Estimates from a network trained on simulations for materials that may not exist (not first-principles results):

ML-r2SCAN+rVV10 run on Fm-3m NdTe(100) on Fm-3m MgO(100), fit 2 finished: interfacial dipole energy = 0.56 eV
ML-PBEsol run on Zr7ReTe8 (Pmmm) finished: elastic modulus (E) = 101 GPa
ML-r2SCAN+rVV10 shifted to the HSE06 gap run on CsTlGeSeS2 (C2/m) finished: refractive-index anisotropy at 589 nm = 0.220
ML-r2SCAN+rVV10 with HSE06 band edges run on ZrSiTe4 (No. 36), vacant Si site, Δμ at the growth limit of lowest defect ΔH_f (remark: further charges may be stable) finished: ΔE_f(q = +2) with the Fermi energy at the VBM = 1.43 eV